Estimated by a model fitted to DFT

Q: What does ML-predicted r2SCAN+rVV10 give for Pm-3n W(110) on P-3m1 Zr5Te6(11-20)?
A: The ideal work of separation is 3.03 J/m^2.

Q: What does ML-predicted r2SCAN+rVV10 give for the Zr(0001)/zircon-type ZrSiO4(101) interface (remark: this method failed a lab check: a work of adhesion's change between two substrates)?
A: The ideal work of separation is 2.21 J/m^2.

Q: What does ML-predicted r2SCAN+rVV10 give for Fm-3m TiC(100) on P63mc BeO(10-10) (remark: this method failed a lab check: work of separation)?
A: The ideal work of separation is 0.7 J/m^2.

Q: What does ML-predicted r2SCAN+rVV10 give for a film of Nb(100) on BaAg5(11-21)?
A: The ideal work of separation is 2.39 J/m^2.